Estimated by a model fitted to DFT

monoclinic HfO2, Ag on Hf's site next to B on Hf's site by ML-HSE06 (remark: shallow levels aren't counted) -> -1/-2 level below the conduction band minimum 4.32 eV
4H-SiC, Sc interstitial, q = +3 by ML-estimated r2SCAN -> activation energy for migration 2.46 eV